Machine-learning estimates, not calculations

With ML-estimated r2SCAN, we obtain for the +3 state of I on As moving with a neighbouring V_As in AlAs [F-43m] (zinc-blende) a migration barrier of 2.64 eV. With estimated HSE06, we obtain for a nearest-neighbor pair of substitutional B on the Al sublattice and As substituting for N in wurtzite AlN [P63mc] a complex binding energy with E_F at mid-gap of 1.19 eV. Calculations on substitutional Ag on the Si sublattice next to Ag at a Si site in α-quartz SiO2 with ML-HSE06 (remark: shallow levels aren't counted) yield a transition level above valence band (0/-1) of 1.74 eV. With ML-HSE06, we obtain for Sb in place of one Ga atom next to Zn on the Ga site in β-Ga2O3 [C2/m] a binding energy (positive if they attract) (Sb_Ga(0) + Zn_Ga(-1) → Sb_Ga–Zn_Ga(-1)) of 0.11 eV. Calculations on interstitial Au atoms [+3] in CdTe (zinc-blende) with ML-estimated HSE06 yield a migration barrier of 0.95 eV. With surrogate HSE06, we obtain for an extra, interstitial Co atom beside a Ge_Zr substitution in monoclinic ZrO2 (remark: shallow levels aren't counted) a charge transition level (-1/-2) below the conduction band minimum of 0.83 eV. With surrogate HSE06, we obtain for a complex of an extra Fe atom between lattice sites and the Cu-on-Hf substitution at nearest-neighbour separation in monoclinic HfO2 a complex binding energy with E_F at the host's own trapped hole's level of 0.83 eV. With ML-r2SCAN, we obtain for interstitial Br atoms, q = -1 in SnO (tetragonal) a migration barrier of 0.27 eV. With ML-estimated HSE06, we obtain for C on Ga's site next to Na on Ga's site in wurtzite GaN [P63mc] (remark: shallow levels aren't counted) a transition level above valence band (0/-1) of 1.27 eV. With estimated HSE06, we obtain for the nearest-neighbour configuration of H at an interstitial site and substitutional N on the O site in rutile SnO2 [P42/mnm] (remark: shallow levels aren't counted) a thermodynamic +5/+1 level above the valence band of 0.45 eV. With surrogate HSE06, we obtain for Cd substituting Si and migrating via a Si vacancy with charge -4 in SiC [F-43m] (3C) an activation energy for migration of 4.09 eV. With estimated HSE06, we obtain for the S_O-O_i pair in α-Al2O3 [R-3c] (remark: shallow levels aren't counted) a location of ε(+4/+3) above the valence band edge of 0.74 eV. Calculations on migration of interstitial As in Y2O3 [Ia-3] (bixbyite, charge +5) with ML-r2SCAN yield a migration barrier of 2.15 eV. Calculations on interstitial Li next to interstitial Na in hexagonal GeO2 with ML-HSE06 yield a binding energy in the neutral charge state of 2.44 eV. Calculations on substitutional O on the N sublattice paired with Zr replacing a Si atom in β-Si3N4 with estimated HSE06 (remark: shallow levels aren't counted) yield a ε(+1/-1) − E_V of 3.73 eV. Calculations on Mg on In's site next to interstitial Cl in bixbyite In2O3 with ML-HSE06 yield a binding energy (positive if they attract) (Fermi level at mid-gap) of 0.92 eV.